Estimates, from a fitted model

Columns: ML-estimated c-axis length [Å]; ML-estimated Debye θ [K]; ML-estimated atomic volume [Å³]
Fe0.25Mn0.25Cd0.2375Zn0.0125In0.17PSe3 (R-3) 21.2, 193, 24.4
Ta4W0.03Mo0.97 (I4/m) 5.2, 279, 17.58
La2Rh17 (P63/mmc) 6.4, 342, 15.93
ErTiBi (I4/mmm) 10.6, 199, 24.0
AlAgAs2 (P4/nmm) 8.9, 264, 20.0
LuY6In6 (P6/mmm) 7.1, 217, 26.8
Li2MnNiH6 (R-3m) 11.7, 506, 8.13
Ba2Al2ZnO6 (R-3m) 19.8, 380, 14.15